formula & theory & remark & formation energy [eV/atom] \\
\hline
non-crystalline C$_{31}$H$_{54}$Si$_8$B$_7$ (density 2.197 g/cm³) & ML-r2SCAN+rVV10 & a learned potential made the glass & 0.03 \\
non-crystalline Al$_{0.56}$Zr$_{0.36}$Hf$_{0.05}$Si$_{0.03}$O$_{0.755}$N$_{0.643}$ & ML-r2SCAN+rVV10 & a learned potential made the glass & -2.45 \\
non-crystalline Si$_{0.54}$Bi$_{0.34}$Ta$_{0.12}$O$_{1.066}$N$_{0.549}$ & ML-r2SCAN+rVV10 & a learned potential made the glass & -1.93 \\
non-crystalline 60.1SiO$_2$–30.6ZrO$_2$–9.3P$_2$O$_5$ (mol%) & ML-r2SCAN+rVV10 & a learned potential made the glass & -3.03 \\
non-crystalline 34.5ZnO–14.9Nb$_2$O$_5$–27.6HfO$_2$–23SrO (mol%) & ML-r2SCAN+rVV10 & a learned potential made the glass & -2.92 \\
a-Mg$_{72}$Mn$_{28}$ & ML-DFT-r2SCAN & a learned potential made the glass & 0.14 \\
amorphous Ca66Si34 oxynitride with 39% N & ML-r2SCAN+rVV10 & a learned potential made the glass & -2.42 \\
amorphous Co34Fe60B6 & ML-DFT-r2SCAN & a learned potential made the glass & 0.07 \\
amorphous Fe57Ge43 oxynitride with 11% N & ML-r2SCAN+rVV10 & a learned potential made the glass & -1.71 \\
non-crystalline 75.3SnO$_2$–7.5La$_2$O$_3$–12.9SiO$_2$–4.3TiO$_2$ (mol%) & ML-r2SCAN+rVV10 & a learned potential made the glass & -2.20 \\
non-crystalline Sb$_{36}$Se$_{31}$S$_{16}$Te$_{17}$ & ML-r2SCAN+rVV10 & a learned potential made the glass & -0.14 \\
amorphous Fe68N19La13 & ML-DFT-r2SCAN & a learned potential made the glass & -0.14 \\
non-crystalline C$_{60}$H$_{35}$Si$_5$ (density 2.512 g/cm³) & ML-r2SCAN+rVV10 & a learned potential made the glass & 0.31 \\
amorphous Si6Ge3S53Te38 & ML-r2SCAN+rVV10 & a learned potential made the glass & -0.03 \\
non-crystalline 61HfO$_2$–26Lu$_2$O$_3$–9.1SiO$_2$–3.9Nb$_2$O$_5$ (mol%) & ML-r2SCAN+rVV10 & a learned potential made the glass & -3.65 \\
amorphous Ge24Te67Se9 & ML-r2SCAN+rVV10 & a learned potential made the glass & 0.05 \\
non-crystalline Si$_{52}$W$_{48}$ & ML-DFT-r2SCAN & a learned potential made the glass & 0.13 \\
non-crystalline 63.4SnO$_2$–29ZrO$_2$–7.5In$_2$O$_3$ (mol%) & ML-r2SCAN+rVV10 & a learned potential made the glass & -2.27 \\
amorphous As29Si15Se37S19 & ML-r2SCAN+rVV10 & a learned potential made the glass & -0.24 \\
non-crystalline Si$_{0.59}$Al$_{0.41}$O$_{0.916}$N$_{0.586}$ & ML-r2SCAN+rVV10 & a learned potential made the glass & -2.24 \\
amorphous Mg58C42 at 2.253 g/cm³ & ML-r2SCAN+rVV10 & a learned potential made the glass & 0.22 \\
a-W$_{71}$Zr$_{20}$B$_9$ & ML-DFT-r2SCAN & a learned potential made the glass & 0.27 \\
non-crystalline 70.1SiO$_2$–18.2P$_2$O$_5$–11.7B$_2$O$_3$ (mol%) & ML-r2SCAN+rVV10 & a learned potential made the glass & -2.68 \\
non-crystalline Ba$_{0.61}$Si$_{0.39}$O$_{0.597}$N$_{0.529}$ & ML-r2SCAN+rVV10 & a learned potential made the glass & -2.16 \\